Properties predicted by machine learning (not simulated directly)

Calculations on tetragonal RhPd3Ba2Te4 (P-4m2) with ML-r²SCAN yield a binding energy per atom relative to free atoms (SOC included) of 3.90 eV/atom.
Calculations on Mn2HgSnTe3Se (Cm) with ML-r2SCAN+rVV10 yield a binding energy per atom relative to free atoms (SOC included) of 2.87 eV/atom.
With ML-r²SCAN, we obtain for tetragonal Pd4La2SbAs3 (P-4m2) a binding energy per atom relative to free atoms (SOC included) of 4.51 eV/atom.
With ML-r2SCAN+rVV10, we obtain for orthorhombic Al4Mn3Si8Te9 (Pmn21) a binding energy per atom relative to free atoms (SOC included) of 3.74 eV/atom.
With ML-r²SCAN, we obtain for cubic PtNiZrGa (F-43m) a binding energy per atom relative to free atoms (SOC included) of 5.23 eV/atom.
Calculations on cubic Np3ThO8 (Pm-3m) with ML-r²SCAN yield a binding energy per atom relative to free atoms (SOC included) of 7.11 eV/atom.
Calculations on trigonal Bi3GaTiY (P-3) with ML-r²SCAN yield a binding energy per atom relative to free atoms (SOC included) of 3.21 eV/atom.
With ML-r²SCAN, we obtain for tetragonal AlPtOs2 (I-4m2) a binding energy per atom relative to free atoms (SOC included) of 6.23 eV/atom.
With ML-r²SCAN, we obtain for tetragonal IrCo4Ca5 (P4/mmm) a binding energy per atom relative to free atoms (SOC included) of 3.46 eV/atom.
With ML-r²SCAN, we obtain for Ca3Gd5AlPt6 (P-6m2) a binding energy per atom relative to free atoms (SOC included) of 5.06 eV/atom.
Calculations on monoclinic CuBiO3 (P21/m) with ML-r²SCAN yield a binding energy per atom relative to free atoms (SOC included) of 3.70 eV/atom.
With ML-r²SCAN, we obtain for monoclinic Al7Au4Y3 (C2/m) a binding energy per atom relative to free atoms (SOC included) of 4.46 eV/atom.
With ML-r²SCAN, we obtain for Au4InGe (P-1) a binding energy per atom relative to free atoms (SOC included) of 3.41 eV/atom.
With ML-r²SCAN, we obtain for monoclinic YNaO2 (P2/c) a binding energy per atom relative to free atoms (SOC included) of 5.76 eV/atom.
With ML-r²SCAN, we obtain for monoclinic Sn3GaPd12 (C2/m) a binding energy per atom relative to free atoms (SOC included) of 4.31 eV/atom.
Calculations on monoclinic Ir3Ba2O10 (C2/m) with ML-r²SCAN yield a binding energy per atom relative to free atoms (SOC included) of 5.03 eV/atom.
Calculations on hexagonal LuTeCl (P63mc) with ML-r2SCAN+rVV10 yield a binding energy per atom relative to free atoms (SOC included) of 4.58 eV/atom.
With ML-r²SCAN, we obtain for cubic IrTe2 (Pa-3) a binding energy per atom relative to free atoms (SOC included) of 3.70 eV/atom.
With ML-r²SCAN, we obtain for tetragonal Sn2Ir4ZrMg (P4/mmm) a binding energy per atom relative to free atoms (SOC included) of 5.34 eV/atom.
Calculations on trigonal IrCsTeO6 (P312) with ML-r²SCAN yield a binding energy per atom relative to free atoms (SOC included) of 4.01 eV/atom.
Calculations on monoclinic SrAuSe2O6 (C2/m) with ML-r²SCAN yield a binding energy per atom relative to free atoms (SOC included) of 3.96 eV/atom.
With ML-r²SCAN, we obtain for rhombohedral Ru6Pd6Co9Cr2V3 (R-3) a binding energy per atom relative to free atoms (SOC included) of 4.77 eV/atom.
Calculations on monoclinic Ni6Er3Si2 (Cm) with ML-r²SCAN yield a binding energy per atom relative to free atoms (SOC included) of 5.10 eV/atom.
With ML-r²SCAN, we obtain for K6AlO3 (P-1) a binding energy per atom relative to free atoms (SOC included) of 3.34 eV/atom.